Surrogate-model predictions

When the first-neighbour pair formed by the Si-on-In substitution and one Y atom in place of a host In atom in CuAu-I ordered InGaAs2 (an ordered alloy) is calculated with ML-predicted HSE06, the binding energy evaluated at the conduction band's bottom is 0.04 eV.
When the interstitial Ni atom [+2] in SrTiO3 (space group I4/mcm) (tetragonal) is calculated with surrogate r2SCAN, the migration barrier is 1.99 eV.
We ran surrogate HSE06 on Sc occupying one Si site adjacent to one Ge atom in place of a host Si atom in alpha-quartz SiO2 (space group P3221) and found that its binding energy of the pair in charge state +1 is 0.17 eV.
We ran surrogate HSE06 on substitutional Sr on the Zr site adjacent to O at an interstitial site in monoclinic ZrO2 and found that its energy released by the reaction Sr_Zr(-2) + O_i(-2) → Sr_Zr–O_i(-4) is -0.13 eV.
We ran ML-predicted HSE06 on Ga in place of one B atom next to a Cr_i interstitial in bulk hexagonal BN and found that its stabilization energy of the pair in Ga_B(0) + Cr_i(0) → Ga_B–Cr_i(0) is 2.09 eV.
When a complex of a C_i interstitial and interstitial H in HfZrO4 (space group Pc) (an ordered alloy) is calculated with estimated HSE06, the binding energy with pair and constituents neutral is 2.33 eV.
When the first-neighbour pair formed by Mn at a site normally held by C and one Al atom in place of a host C atom in 4H-SiC (space group P63mc) is calculated with ML-predicted HSE06 (remark: shallow levels aren't counted), the depth of the +1/0 level below the CBM is 1.79 eV.
When Ga on Si's site next to a vacancy of N in β-Si3N4 is calculated with surrogate HSE06, the defect-pair binding energy for Ga_Si(-1) + v_N(-1) → Ga_Si–v_N(-2) is 0.04 eV.
When Zn replacing an In atom paired with a N atom at an interstitial site in zinc-blende InP (space group F-43m) is calculated with ML-predicted HSE06, the charge-neutral pair binding energy is 1.33 eV.
We ran ML-estimated HSE06 on Cd on Hf's site next to La on Hf's site in monoclinic HfO2 (space group P21/c) (remark: shallow levels aren't counted) and found that its ε(0/-1) − E_V is 0.87 eV.
We ran ML-estimated HSE06 on the O monovacancy directly beside one Ta atom in place of a host La atom in hexagonal La2O3 and found that its reaction energy gain for Ta_La(+2) + v_O(+2) → Ta_La–v_O(+4) is 0.17 eV.
We ran ML-predicted HSE06 on a complex of a single Sn atom replacing Al and Li at a site normally held by Al at nearest-neighbour separation in θ-Al2O3 and found that its binding energy (positive if they attract) (Li_Al(0) + Sn_Al(+1) → Li_Al–Sn_Al(+1)) is 0.23 eV.
When Be on the In site paired with a Mn_i interstitial in bixbyite In2O3 is calculated with estimated HSE06, the complex binding energy, Be_In(0) + Mn_i(+3) → Be_In–Mn_i(+3) is 2.42 eV.
We ran ML-predicted HSE06 on the Mn interstitial in charge state 0 in crystalline InGaZnO4, with Ga and Zn ordered in rows and found that its migration barrier is 0.46 eV.
When mobile interstitial F carrying total charge -1 in zinc-blende CdTe is calculated with ML-estimated r2SCAN, the rate-limiting migration barrier is 0.92 eV.
We ran surrogate HSE06 on W replacing a Hf atom beside Sc at a Hf site in hafnon (HfSiO4) (remark: shallow levels aren't counted) and found that its transition level above valence band (+1/0) is 3.23 eV.
We ran ML-HSE06 on Mo substituting for Si and a single Li atom replacing Si on neighbouring sites in orthorhombic Si2N2O and found that its binding energy for Li_Si(-2) + Mo_Si(+1) → Li_Si–Mo_Si(-1) is 2.6 eV.
When Se interstitial carrying total charge 0 in diamond is calculated with ML-estimated HSE06, the energy barrier for diffusion (excluding formation) is 5.22 eV.
We ran ML-predicted HSE06 on a complex of one Mo atom in place of a host Ge atom and a single Ag atom replacing Ge at nearest-neighbour separation in quartz-type GeO2 and found that its defect-pair binding energy for Ag_Ge(-1) + Mo_Ge(+1) → Ag_Ge–Mo_Ge(0) is 2.75 eV.
When the N_i defect adjacent to Be on the Ga sublattice in wurtzite GaN (space group P63mc) is calculated with surrogate HSE06 (remark: shallow levels aren't counted), the transition level above valence band (0/-1) is 2.65 eV.
When substitutional As on the N sublattice diffusing with a N vacancy in rock-salt ZrN is calculated with ML-r2SCAN, the migration barrier is 3.88 eV.
We ran ML-HSE06 on F_int [-1] in TiO2 (space group P42/mnm) (rutile) and found that its activation energy for migration is 0.44 eV.
We ran estimated HSE06 on Mn occupying one Sc site as a nearest neighbour of the H interstitial in cubic Sc2O3 (space group Ia-3) and found that its complex binding energy, Mn_Sc(+2) + H_i(+1) → Mn_Sc–H_i(+3) is -0.37 eV.
When Co migration by the interstitial mechanism in Y2O3 (space group Ia-3) (bixbyite, charge +3) is calculated with ML-estimated r2SCAN, the migration enthalpy is 1.56 eV.